Estimated by a model fitted to DFT

| formula | case | method | remark | result |
|---|---|---|---|---|
| Hf0.5Zr0.5O2 in hafnia's polar orthorhombic form, with Hf and Zr in alternate (001) planes | nearest-neighbour pair of a single Ga atom replacing Hf and the Mn-on-Zr substitution | estimated HSE06 | shallow levels aren't counted | +3/+2 thermodynamic level (from VBM) 0.31 eV |
| m-HfO2 | Lu on Hf's site next to Mg on Hf's site | ML-predicted HSE06 | shallow levels aren't counted | 0/-1 thermodynamic level (from VBM) 0.94 eV |